Estimates, from a fitted model

Table. ML-estimated band gap E_g [eV].
NiKCO3F: 4.43
Na0.36Li5.64FeCl8: 3.60
EuCs3Mn4S12: 1.07
YTaS0.4O3.6: 3.20
InGeAsO: 0.92
Ti3Co2O8: 2.05
Zn2ZrP2SeO8: 4.16
Hf0.6Ti0.4Se2: 0.39
Al4NiIO4: 2.19
Pt0.95Pd0.05Se2: 0.91
CaTi1.1Si0.9O5: 3.80
K2Ge3In6Te14: 1.25
Nd6Sr4Cs2SiSe16: 2.18
La0.042Cu0.958O: 1.16
AlAs0.55P0.45: 2.15
NdH2BrS2: 3.27
Na3BiS4: 1.98
KSc(SO3)2: 5.55
Sc0.4Ga0.6N: 3.65
GaSrBS4 [Pccn]: 3.78
Al0.2Fe0.8N [P63mc]: 0.76
Li0.32Na0.68K2Sb: 1.15
BaLu2Te3.8S0.2: 1.49
Li5Gd(MoO4)4: 3.59